Source of all values: a machine-learned model estimating the named method's output, not calculations or measurements. Some random noise has been added.

Property: film-substrate work of separation (including relaxation, with the impurity remaining on the surface where it is more stable); system: the Ir(111)-on-GaN(10-10) (wurtzite structure) interface carrying Ti at a dose of 1.1e15 cm^-2 (remark: this method failed its lab check); ML-estimated r2SCAN+rVV10 value: 3.6 J/m2.
Going by ML-estimated r2SCAN, the relaxed film-substrate work of separation for an overlayer of Li(110) on Nb-ended NbB2(0001) (aluminium diboride structure) with H impurities at 7.2e14 cm⁻² at the buried interface (remark: not checked against measurements) should be 1.7 J/m2.
In this work, the interfacial work of separation for a film of K(110) on Si-ended X1 oxyorthosilicate-type La2SiO5(010) with P at 4.8 atoms per nm² at the interface (remark: this method failed a lab check: a work of adhesion's change between two substrates) at the ML-estimated r2SCAN+rVV10 level is about 0.6 J/m2.
Using ML-estimated r2SCAN, we find that the work of separation for Rh(111) on LaPO4(010) (monazite structure) with a sheet density of 8.1e14 S atoms per cm² between them (remark: not checked against measurements) is 0.1 J/m².
ML-estimated r2SCAN | an overlayer of Zn(0001) on β-gallia-type Ga2O3(100) with O at a dose of 1.2e15 cm^-2 at the buried interface (remark: not checked against measurements) | film-substrate work of separation (including relaxation, with the impurity remaining on the surface where it is more stable) | 0.4 J/m2
As for In(101)/LiF(001) (rock salt structure) with 12.7 H atoms per square nanometre between film and substrate (remark: not checked against measurements), the film-substrate work of separation (including relaxation, with the impurity remaining on the surface where it is more stable) with ML-estimated r2SCAN comes out at 0.0 J/m2.
ML-estimated r2SCAN film-substrate work of separation (including relaxation, with the impurity remaining on the surface where it is more stable) for the Al3Sc(111)-on-NbB(010) (CrB structure) interface carrying 12.8 C atoms per square nanometre (remark: not checked against measurements): 2.7 J/m².
For reference, the ML-estimated r2SCAN+rVV10 work of adhesion (energy per area to part the interface into relaxed surfaces, leaving the impurity where the energy is lower) for an overlayer of V(110) on Zr-ended Zr2SnC(0001) (211 MAX structure) with 11.2 atoms of Ti per square nanometre at the buried interface (remark: this method has passed no lab check, and failed one on pairs that react) is 3.53 J/m².
In the case of Sn(100) on ε-TaN-type TaN(10-11) with 1.1e15 B atoms per square centimetre where the two meet (remark: not checked against measurements), the work of separation from ML-estimated r2SCAN is 1.0 J/m2.
When the Ru(0001)/Fe2P-type Pd2Si(11-21) junction incorporating 1.3e15 atoms/cm² of B (remark: not checked against measurements) is treated with ML-estimated r2SCAN, the relaxed separation work is 2.6 J/m2.
Within the ML-estimated r2SCAN+rVV10 approximation, the relaxed work of separation for Ni2Si(210) (Co2Si structure) coated with Os(0001), with 1.1e15 atoms/cm² of O at the boundary (remark: this method has passed no lab check, and failed one on pairs that react) takes the value 1.5 J/m².
This section concerns an overlayer of In(101) on Mo2C(111) (ζ-Fe2N structure) with 4.1e14 N atoms per square centimetre at the buried interface (remark: not checked against measurements), whose interfacial work of separation (both surfaces relaxed, impurity retained by the one that binds it more strongly) in ML-estimated r2SCAN is 1.4 J/m².
We consider the Fe(110)/Pt-ended delafossite-type PtCoO2(0001) boundary decorated with N at a coverage of 0.50 ML (remark: this method has passed no lab check, and failed one on pairs that react), for which the ML-estimated r2SCAN+rVV10 work of separation (relaxed separated slabs minus the joined interface, per unit area, with the impurity on its preferred side) is 4.1 J/m2.
In the case of the Co(0001)/Ga2O3(100) (β-gallia structure) interface with S at a dose of 1.3e15 cm^-2 (remark: not checked against measurements), the work of separation (relaxed separated slabs minus the joined interface, per unit area, with the impurity on its preferred side) from ML-estimated r2SCAN is about 0.1 J/m2.
At the ML-estimated r2SCAN level, the interfacial work of separation (both surfaces relaxed, impurity retained by the one that binds it more strongly) for Sb(0001) on C-ended ζ-Fe2N-type W2C(110) with 3/4 ML of F trapped beneath the film (remark: not checked against measurements) is 0.0 J/m².
